Estimated by a model fitted to DFT

R-3c LaCuO3(01-12) on I4/mmm TiGa3(001) by ML-r²SCAN+rVV10 -> work of separation (WoS) 6.8 J/m²
Pnnm Pd2B(110) grown on P21/c MoO2(100) by ML-r²SCAN+rVV10 -> work of separation (WoS) 1.2 J/m²
Pm-3m ScAl3(111) on P42/ncm AuI(001) by ML-r²SCAN+rVV10 (remark: this method failed a lab check: work of separation) -> work of separation (WoS) 0.4 J/m²
Pm-3m Ni3Si(110) on Pbcn W2C(010) by ML-r²SCAN+rVV10 -> work of separation (WoS) 5.4 J/m²
P63/mmc Be(10-11) grown on P4/mbm Nb3B2(111) by ML-r²SCAN+rVV10 -> work of separation (WoS) 4.2 J/m²
I4/mmm ZrH2(112) grown on Pnma Ru4Si3(001) by ML-r²SCAN+rVV10 -> work of separation (WoS) 2.8 J/m²
Pnma ZrPtGe(101) grown on P-6m2 ZrTe(11-20) by ML-r²SCAN+rVV10 -> work of separation (WoS) 2.2 J/m²
Fd-3m ZrW2(100) grown on R-3 La4Ti3O12(10-14) by ML-r²SCAN+rVV10 (remark: this method failed a lab check: work of separation) -> work of separation (WoS) 2.1 J/m²
P41212 Ti5Si4(001) grown on Pm-3m BaNbO3(100) by ML-r²SCAN+rVV10 -> work of separation (WoS) 2.5 J/m²
Fm-3m InTe(111) on P63/mmc NbSe2(0001) by ML-r²SCAN+rVV10 -> work of separation (WoS) 0.7 J/m²
Pm-3n Nb3Sn(100) grown on Cmc21 Bi2SiO5(110) by ML-r²SCAN+rVV10 (remark: this method failed a lab check: work of separation) -> work of separation (WoS) 2.5 J/m²
Pm-3m TbMg(100) grown on P42/n Hf3Ge(100) by ML-r²SCAN+rVV10 -> work of separation (WoS) 3 J/m²
Fm-3m LaH2(111) grown on I4/m Nb5Se4(110) by ML-r²SCAN+rVV10 -> work of separation (WoS) 1.3 J/m²
Fm-3m LaSb(100) on Fm-3m NaBr(100) by ML-r²SCAN+rVV10 (remark: this method failed a lab check: work of separation) -> work of separation (WoS) 0.2 J/m²
Fm-3m Rh(111) grown on P63/mcm Hf5Si3(0001) by ML-r²SCAN+rVV10 -> work of separation (WoS) 4.9 J/m²
Na(110)–rock salt-type ZrN(110) interface by ML-r²SCAN+rVV10 (remark: this method has passed no lab check, and failed one on pairs that react) -> interfacial cleavage energy 1.2 J/m²
I41/amd YPO4(110) on 4H SiC(10-10) by ML-r²SCAN+rVV10 -> work of separation (WoS) 1.2 J/m²
Cmcm YGe(010) grown on Fm-3m Ag(110) by ML-r²SCAN+rVV10 -> work of separation (WoS) 2.1 J/m²
P6/mmm FeSn(0001) on P63/mcm Nb5N6(0001) by ML-r²SCAN+rVV10 -> work of separation (WoS) 2.4 J/m²
Fm-3m CrN(100) grown on F-43m AlAs(110) by ML-r²SCAN+rVV10 -> work of separation (WoS) 1 J/m²
Immm RbO(011) grown on R-3m SmSI(0001) by ML-r²SCAN+rVV10 -> work of separation (WoS) 0.3 J/m²
Fm-3m CsF(110) grown on P4mm BaTiO3(100) by ML-r²SCAN+rVV10 -> work of separation (WoS) 0.9 J/m²
Pm-3m YAg(110) grown on P-3m1 ZrS2(0001) by ML-r²SCAN+rVV10 (remark: this method failed a lab check: work of separation) -> work of separation (WoS) 1.8 J/m²
Pnma Pt2Ge3(100) on Im-3m Cs(110) by ML-r²SCAN+rVV10 -> work of separation (WoS) 1.1 J/m²
P21212 Pd7Se4(010) grown on I222 Ag2BaSnS4(100) by ML-r²SCAN+rVV10 (remark: this method failed a lab check: work of separation) -> work of separation (WoS) 1 J/m²
F-43m BeS(111)B on C2/c ZrMo2O8(20-1) by ML-r²SCAN+rVV10 -> work of separation (WoS) 1.2 J/m²
P63/mmc Zr(10-11) on P-62m TaN(10-10) by ML-r²SCAN+rVV10 -> work of separation (WoS) 5.2 J/m²
Pnma TlAgTe(100) grown on Pnma PbBr2(001) by ML-r²SCAN+rVV10 -> work of separation (WoS) 0.4 J/m²
R-3c Ni3C(01-12) on P42/nmc Nb4O5(100) by ML-r²SCAN+rVV10 -> work of separation (WoS) 3.7 J/m²
Fm-3m PtSn2(110) grown on P6222 CrSi2(10-10) by ML-r²SCAN+rVV10 (remark: this method failed a lab check: work of separation) -> work of separation (WoS) 2.3 J/m²
P63/mmc Zr2N2S(0001) grown on R-3m Ca2Pt3O8(0001) by ML-r²SCAN+rVV10 -> work of separation (WoS) 0.6 J/m²
P-6m2 WN(0001) grown on P-62m Pd2Si(0001) by ML-r²SCAN+rVV10 -> work of separation (WoS) 4.4 J/m²